Machine-learning estimates, not calculations

cubic TiRu(111) grown on orthorhombic Ba2ZnSb2(010) by ML-predicted r2SCAN+rVV10 (remark: this method failed a lab check: work of separation) → work of separation 1.83 J m-2
tetragonal Sr2Nb5O9(001) grown on orthorhombic CoGe2(110) by ML-predicted r2SCAN+rVV10 → work of separation 1.81 J m-2
P63/mmc Ru(10-11) on P4/mmm NbRu(101) by ML-predicted r2SCAN+rVV10 → work of separation 5.98 J m-2
B2 SmRh(110) grown on tetragonal TaP(103) by ML-predicted r2SCAN+rVV10 → work of separation 2.94 J m-2
CoAl(110) coating on GeO2(100) (rutile type) by ML-predicted r2SCAN+rVV10 (remark: this method failed a lab check: a work of adhesion's change between two substrates) → work of separation 1.58 J m-2
I4/mcm Cr5B3(001) on Pm-3m Ni3Ge(100) by ML-predicted r2SCAN+rVV10 → work of separation 6.5 J m-2
I4/mcm Hf2Ge(112) on I4/mcm W5Si3(101) by ML-predicted r2SCAN+rVV10 → work of separation 4.41 J m-2
cubic MgAu(111) grown on face-centered cubic Ag(110) by ML-predicted r2SCAN+rVV10 → work of separation 2.17 J m-2
orthorhombic NbB(010) grown on CuAu-type NbIr(110) by ML-predicted r2SCAN+rVV10 → work of separation 5.11 J m-2
hexagonal WN(0001) grown on orthorhombic In4Se3(010) by ML-predicted r2SCAN+rVV10 (remark: this method failed a lab check: work of separation) → work of separation 1.99 J m-2
Co(0001) on Ta2O5(111) (B-type pentoxide structure) by ML-predicted r2SCAN+rVV10 (remark: this method failed a lab check: a work of adhesion's change between two substrates) → work of separation 1.23 J m-2
orthorhombic Cu2GeTe3(010) grown on trigonal TiSe2(0001) by ML-predicted r2SCAN+rVV10 → work of separation 0.28 J m-2
NaCl-type PaAs(100) grown on orthorhombic ScGe(001) by ML-predicted r2SCAN+rVV10 → work of separation 1.46 J m-2
tetragonal RuIn3(101) grown on tetragonal InGaP2(100) [zincblende (110)] by ML-predicted r2SCAN+rVV10 → work of separation 1.52 J m-2
monoclinic Pt3Si(11-1) grown on tetragonal K2MgH4(001) by ML-predicted r2SCAN+rVV10 (remark: this method failed a lab check: work of separation) → work of separation 0.99 J m-2
Na(110) coating on scheelite-structured CaWO4(001) by ML-predicted r2SCAN+rVV10 (remark: this method failed a lab check: a work of adhesion's change between two substrates) → work of separation 0.53 J m-2